A fitted model's guesses for materials that may not exist

Formula, Symmetry, Theory, Lead of parallel spins over the best other order [meV per magnetic atom]
TiGeVO6, "P-1, #2", ML-r2SCAN+U, -3